Machine-learning estimates, not calculations

formula & theory & remark & work of separation [J/m²] \\
\hline
Pmmn TaNi3(100) on R-3m Bi2Te2Se(0001) & ML-predicted r²SCAN+rVV10 & this method failed a lab check: work of separation & 1.39 \\
Fm-3m HfN(100)/R-3m AgInO2(11-20) & ML-predicted r²SCAN+rVV10 & this method failed a lab check: work of separation & 2.67 \\
Fm-3m VN(100) on P-3m1 PtSe2(0001) & ML-predicted r²SCAN+rVV10 & - & 0.66 \\
P6_3/mmc Ru(0001)/Pnma YScO3(110) & ML-predicted r²SCAN+rVV10 & this method failed a lab check: work of separation & 1.54 \\